* Mg2ZnSn [P63/mmc]: ML-r2SCAN meta-GGA cohesive energy E_c including the spin-orbit interaction 2.03 eV per atom
* YScCS [R3m]: ML-r2SCAN+rVV10 shifted to the HSE06 gap α_dir(589 nm) 25.9 per μm